crystal & method & remark & estimated optical band gap (Tauc) [eV] \\
\hline
amorphous La49Hf48Pd3 oxide & ML-r2SCAN with HSE06's shift & a learned potential made the glass; this method failed a lab check & 4.74 \\